lutetium magnesium aluminum sulfide (Lu$_3$Mg$_2$AlS$_8$) (space group No. 74) was studied in ML-r2SCAN meta-GGA, where its optical permittivity ε$_{opt}$ equals 5.3.
Within ML-r2SCAN meta-GGA, YSiSe3 (space group P-31m) is found to have an electronic contribution to the dielectric constant from r2SCAN of 6.1.
Within ML-r2SCAN meta-GGA, Be$_2$ZnSe$_2$O (space group No. 44) is found to have an electronic contribution to the dielectric constant from r2SCAN of 5.3.
Within ML-r2SCAN meta-GGA, In$_2$SiO$_5$ (space group No. 15) is found to have an electronic contribution to the dielectric constant from r2SCAN of 3.6.
double perovskite NaLa$_2$RuO$_6$ was studied in ML-r2SCAN and HSE06, where its optical permittivity ε$_{opt}$ equals 4.7.
Within ML-HSE06 hybrid DFT, strontium manganese chloride (SrMnCl$_4$) (space group No. 141) is found to have an optical permittivity ε$_{opt}$ of 2.7.
Within ML-HSE06 hybrid DFT, lithium tantalum magnesium oxide (Li$_3$TaMg$_2$O$_6$) (space group No. 12) is found to have an optical permittivity ε$_{opt}$ of 3.3.
Ca(NH$_3$)(H$_5$BN)$_2$ (space group No. 14) was studied in ML-r2SCAN+rVV10 and HSE06, where its optical permittivity ε$_{opt}$ equals 2.5.
BeS (beryllium sulfide) (space group No. 216) was studied in ML-HSEsol, where its optical permittivity ε$_{opt}$ equals 4.9.
Mg4(HfN2)N2 (space group Pnma) was studied in ML-HSE06 hybrid DFT, where its optical permittivity ε$_{opt}$ equals 5.0.
Sr$_2$CuFeO$_3$S (space group No. 129) was studied in ML-r2SCAN and PBEsol+U, where its optical permittivity ε$_{opt}$ equals 6.5.
Within ML-HSE06, on the structure from r2SCANh, AuScOSe (space group Pmm2) is found to have an optical dielectric constant ε$_∞$ calculated with HSE06 of 8.
Within ML-HSE06 hybrid DFT, CaBiO3 (space group R-3) is found to have an optical permittivity ε$_{opt}$ of 5.1.
Within ML-r2SCAN meta-GGA, CdZn$_3$Lu$_4$Ge$_4$N$_{12}$ (space group No. 1) is found to have an electronic contribution to the dielectric constant from r2SCAN of 6.1.
MgAl$_2$SiN$_4$ (space group No. 31) was studied in ML-r2SCAN meta-GGA, where its electronic contribution to the dielectric constant from r2SCAN equals 4.1.
NaYS2 (space group R-3m) was studied in ML-HSE06 hybrid DFT, where its optical permittivity ε$_{opt}$ equals 4.6.